| crystal | symmetry | case | functional | remark | result |
|---|---|---|---|---|---|
| Sc6TiIn5 | Cmmm | - | ML-r2SCAN | - | bare plasma frequency ωpl 1.98 eV |
| I4/mcm TiSb2(110) on F-43m InSb(100) | - | - | ML-r²SCAN+rVV10 with HSE06 band edges | this method failed a lab check | Schottky barrier height for electrons 0.02 eV |
| HfO2 covered by LuCa | - | - | ML-r2SCAN | a learned potential made the glass; this method failed a lab check | eWF 3.24 eV |
| Nb18N19 | C2 | (001) surface | ML-RPBE | - | RPBE-calculated nitrogen adsorption energy ΔE_N* -0.24 eV |
| Dy3ScS6 | Ia-3 | S_i, at the defect's most favorable μ limit | ML-r²SCAN+rVV10 with HSE06 band edges | further charges may be stable | defect formation energy E^f for a mid-gap Fermi level 0.83 eV |
| YHfRe4(11-20) | P6_3mc | - | ML-r2SCAN | - | WF 4.05 eV |
| half-Heusler TmNiSb(110) on top of orthorhombic CaZrO3(010) | - | - | ML-r²SCAN+rVV10 with HSE06 band edges | 4f levels left out | valence band offset of TmNiSb with respect to CaZrO3 4.25 eV |
| ordered TaSi3Sn1.5Ge0.5P2 | R3m | - | ML-r2SCAN | - | bare plasma frequency ωpl 2.33 eV |
| C24H18Cl4F2O8 | P-1 | - | ML-r²SCAN+rVV10 | - | effective mass of holes 8.5 mₑ |
| ZrV2O5 | C2/c | - | ML-r²SCAN+U | - | formation energy per atom -2.96 eV atom⁻¹ |
| C2H8Cl3MnN | P2_1/c | - | ML-r²SCAN+rVV10 | without LO-TO splitting | maximum zone-center phonon frequency (no LO-TO splitting) 3295 cm-1 |
| Ca2Si17 | R-3m | (0001) surface | ML-r2SCAN | - | WF 3.62 eV |